Estimates, from a fitted model

For each compound: ML-estimated bulk modulus [GPa]; ML-estimated energy of formation [eV/atom]; ML-estimated volume per atom [Å³]; ML-estimated Debye θ [K]
NPd2W3: 350 -0.17 13.29 360
CuVS6: 25 -0.50 21.0 256
ScK3F6: 36 -3.6 17.24 342
Cr2Fe4SiSn4: 110 -0.07 15.82 349
KHCl2: 15 -1.5 23.6 229
CrSi2H8WN2O4: 35 -1.1 10.15 366
Co4Sb2O9: 170 -1.5 10.99 466
SiB2: 170 -0.11 10.43 1032